These calculated values have been blurred a little, so none is exact.

Checked the approximate DFT-HSE06 migration barrier (along [0 0 1]) for interstitial Li (Li(i)) diffusion in wurtzite GaN (P6_3mc, +1 charge state) and got about 0.84 eV.
As for diffusion of the Al(Zn)-Vac(Zn) complex in zinc-blende ZnS (F-43m, -1 charge state), the migration barrier (in all three dimensions) with approximate DFT-r2SCAN comes out at about 1.54 eV.
As for interstitial C (C(i)) diffusion in monoclinic HfO2 (P2_1/c, +4 charge state), the migration barrier (along [0 0 1]) with approximate DFT-r2SCAN comes out at 0.62 eV.
Property: migration barrier (in all three dimensions); system: diffusion of the Ag(Cu)-Vac(Cu) complex in fcc Cu (Fm-3m); approximate DFT-r2SCAN value: 1.20 eV.
For interstitial Mo (Mo(i)) diffusion in wurtzite GaN (P6_3mc, +3 charge state, unpaired electrons: 3) (remark: If the spin changes on the way, to 1 unpaired electrons, the barrier in r2SCAN could be as low as 1.70 eV; If the spin changes on the way, to 1 unpaired electrons, the barrier in HSE06 could be as low as 1.93 eV), the approximate DFT-r2SCAN migration barrier (within the (0 0 1) plane) is 1.37 eV.
At the approximate DFT-r2SCAN level, the migration barrier (in all three dimensions) for interstitial N (N(i)) diffusion in zinc-blende AlAs (F-43m, -1 charge state) is about 1.59 eV.
Turning to F migration by the interstitial mechanism in GaSb (F-43m, zinc-blende, charge -1), the approximate DFT-r2SCAN migration barrier (in all three dimensions) amounts to about 1.0 eV.
Turning to interstitial Cu (Cu(i)) diffusion in θ-Al2O3 (C2/m, +1 charge state), the approximate DFT-HSE06 migration barrier (along [0 1 0]) amounts to 0.1 eV.
